ML estimates for materials that may not exist (not calculations):

tetragonal MgNiTiO4 (I4mm) by ML-r2SCAN + SOC → valence spin splitting 0.04 meV
Ba5SrO6 (C2/m) by ML-r2SCAN + SOC → valence spin splitting 0.00 meV
Li2SrSbH (P4/mmm) by ML-r2SCAN + SOC → valence spin splitting 0.00 meV
triclinic SrCa3Gd2Sb2O12 (P1) by ML-r2SCAN + SOC → valence spin splitting 0.12 meV
monoclinic CaMg(TeO3)2 (C2/c) by ML-r2SCAN + SOC → valence spin splitting 0.00 meV
orthorhombic As2O2(SO4) (P21212) by ML-r2SCAN + SOC → valence spin splitting 0.51 meV
monoclinic KNaPo2Cl2 (P21) by ML-r2SCAN + SOC → valence spin splitting 21.11 meV
C15H12BrFN2O3 (Cc) by ML-r2SCAN + SOC → valence spin splitting 0.05 meV
Sn2(ZnO4)3 (P-1) by ML-r2SCAN + SOC → valence spin splitting 0.00 meV
tetragonal ZnBeSe2 (P-4m2) by ML-r2SCAN + SOC → valence spin splitting 0.03 meV
tetragonal AcAl(AsO4)2 (I-4) by ML-r2SCAN + SOC → valence spin splitting 3.77 meV
monoclinic CaNbF7 (P21/m) by ML-r2SCAN + SOC → valence spin splitting 0.00 meV
monoclinic MgNb2S4 (P21/c) by ML-r2SCAN + SOC → valence spin splitting 0.00 meV
orthorhombic RbLa2KSe3S (Cmcm) by ML-r2SCAN + SOC → valence spin splitting 0.00 meV
KAlMo2O8 (C2/c) by ML-r2SCAN + SOC → valence spin splitting 0.00 meV
monoclinic Na10SrO4(PO4)5F2 (Pm) by ML-r2SCAN + SOC → valence spin splitting 0.00 meV